{"formula": "TaTiMn4B4W5", "sg": "I4/mmm", "xc": "ML-r2SCAN", "largest magnetic moment from the spin density integrated over an atomic sphere [μ_B]": 2.33}
{"formula": "Ba2CaSb2", "sg": "Pnma", "xc": "ML-r2SCAN+rVV10", "mass per unit volume [g cm⁻³]": 4.53}
{"formula": "Mg4Sc4Ga2SO12", "sg": "Cmm2", "case": "absolute temperature 300 K", "xc": "ML-r2SCAN", "frequency ω at which the normalized cumulative κL reaches 50% [1/cm]": 80.3}
{"formula": "(11-20)-oriented NaNiF3 surface", "sg": "R-3c", "case": "from the bulk band edges", "xc": "ML-r2SCAN", "CBM depth below vacuum [eV]": 3.06}
{"formula": "Sc6LaS4", "sg": "Cmcm", "xc": "ML-r2SCAN", "imaginary part of the dielectric constant due to interband transitions at 0.75 eV": 46.7}
{"formula": "InGeTeC", "sg": "R-3m", "xc": "ML-r2SCAN", "energy of the lowest-lying plasmon [eV]": 14.1}
{"formula": "CuMg2CeTe4", "sg": "I-42m", "xc": "ML-r2SCAN+rVV10", "predicted direct gap Eg^dir [eV]": 0.77}
{"formula": "BaNbH7", "sg": "P21/m", "xc": "ML-r2SCAN", "mass per unit volume [g cm⁻³]": 4.23}
{"formula": "Zr14MoPd", "sg": "P4/mmm", "xc": "ML-r2SCAN", "lightness in the CIE L*a*b* color space": 81.1}
{"formula": "Sc4GaP2Sb", "sg": "P-6m2", "xc": "ML-r2SCAN", "N(EF) [per eV per atom]": 0.392}
{"formula": "Ti3W(PS4)6", "sg": "R3", "case": "absolute temperature 300 K", "xc": "ML-r2SCAN", "heat-capacity-weighted phonon–phonon linewidth in per cent of frequency": 2.88}
{"formula": "YNi2Ga2", "sg": "P4/nmm", "xc": "ML-r2SCAN", "reflectivity at 633 nm [%]": 60.3}
{"formula": "LaY2Al", "sg": "Cmcm", "xc": "ML-r2SCAN", "Young's modulus of elasticity [GPa]": 61}
{"formula": "La8Zr8Co5Ni2Ir5", "sg": "I4/mmm", "xc": "ML-r2SCAN", "worst-axis ρ0λ [×10⁻¹⁶ Ω m²]": 48.2}
{"formula": "Sc3Ni2Cu3", "sg": "Cmcm", "xc": "ML-r2SCAN", "imaginary part of the dielectric constant due to interband transitions at 1.25 eV": 29.9}
{"formula": "ZrV2InFe4", "sg": "R3", "xc": "ML-r2SCAN", "P(EF) [%]": -17}